film of HfN on InP(001) | ML-DFT (r2SCAN) | interface energy E$_{int}$: 1.08 J m⁻²
VIr on CdTe(110) | ML-DFT (r2SCAN) | interface energy E$_{int}$: 1.45 J m⁻²
film of Sc$_{2}$Pt on AlN(10$\bar{1}$0) | ML-DFT (r2SCAN) | interface energy E$_{int}$: 1.04 J m⁻²
film of YSi on ZnSe(001) | ML-DFT (r2SCAN) | interface energy E$_{int}$: -1.09 J m⁻²